Surrogate-model predictions

When Sn on Ga's site next to Ta on Ga's site in β-Ga2O3 in C2/m is calculated with estimated HSE06, the binding energy of the complex for neutral pair from neutral constituents (positive if bound) is 0.04 eV.

When N on O's site next to a vacancy of O in monoclinic HfO2 in P21/c is calculated with estimated HSE06, the binding energy of the complex for N_O^{1-} + Va_O^{1+} → (N_O–Va_O)^{0} (positive if bound) is 0.44 eV.

We ran estimated HSE06 on iron at an interstitial site next to a titanium dopant on a silicon site in 3C-carborundum and found that its binding energy of the complex for Ti_Si^{0} + Fe_i^{2+} → (Ti_Si–Fe_i)^{2+} (positive if bound) is 0.55 eV.

We ran ML-HSE06 on an indium dopant on a silicon site next to a gallium dopant on a germanium site in zinc-blende Si0.5Ge0.5 (an ordered alloy) and found that its binding energy of the complex for neutral pair from neutral constituents (positive if bound) is 0.02 eV.